Estimated by a model fitted to DFT

We ran ML-predicted HSE on a complex of barium replacing gallium and magnesium replacing gallium in gallium nitride (remark: shallow levels aren't counted) and found that its (-1/-2) level's depth below the conduction band minimum is 1.51 eV.
When a complex of sulfur replacing oxygen and a missing zirconium atom in monoclinic zirconia is calculated with surrogate HSE (remark: shallow levels aren't counted), the (-2/-4) level's depth below the conduction band minimum is 2 eV.
We ran ML-HSE on Mo on Hf's site next to Re on Hf's site in monoclinic HfO2 (space group P21/c) (remark: shallow levels aren't counted) and found that its (+2/+1) level relative to the valence band maximum is 3.03 eV.
When vacancy-mediated rhenium diffusion on the carbon sublattice in 4H-silicon carbide (2+ charge state) is calculated with ML-HSE, the migration barrier is 4.83 eV.